All values below are estimates from a machine-learned model of what the named method would give, not calculations or measurements. Some random noise has been added.

When the C–Pd complex (C_Ga–Pd_i) in monoclinic Ga2O3 is treated with ML-predicted HSE06, the pairing energy (energy released on pairing) for neutral defects is 1.7 eV.
Using ML-predicted HSE06, we find that the binding energy E$_{b}$ (energy released on pairing) for neutral pair from neutral constituents for the complex formed by silver at the zinc position and platinum at the zinc position in ZnGaInO$_{4}$ (P2/m, monoclinic, an ordered alloy) is 2.8 eV.
If ML-predicted HSE06 is used for a nearest-neighbor S_O–Y_Ti pair in antiferrodistortive STO, the resulting binding energy Eb (neutral pair from neutral constituents, positive = bound) is about 0.3 eV.
ML-predicted HSE06 predicts the pair binding energy (neutral pair from neutral constituents, > 0 is attractive) for the copper–niobium complex (Cu(W)–Nb(i)) in 2H-tungsten disulfide (#194) to be 5.82 eV.
The ML-predicted HSE06 binding energy (positive if they attract) (between neutral defects) for Mo on La's site next to vanadium on La's site in hexagonal La2O3 (P-3m1) is about -0.1 eV.
The ML-predicted HSE06 data give the binding energy for neutral defects (positive means attraction) for the Hf_i-Mn_i associate in zincblende aluminum arsenide (F-43m, #216) as 1.3 eV.
In ML-predicted HSE06, the pair binding energy (positive = bound) for neutral pair from neutral constituents associated with the Cl_i-O_Te complex in cubic CdTe is 0.9 eV.
With the ML-predicted HSE06 functional, the binding energy (positive if they attract) (between neutral defects) for As on O's site next to Sn on Zn's site in wurtzite ZnO (P63mc) works out to 2.07 eV.
